Within ML-r2SCAN+U, ZnCu₄Ni₃F₁₆ (space group P-1) is found to have an estimated electronic band gap of 2.40 eV.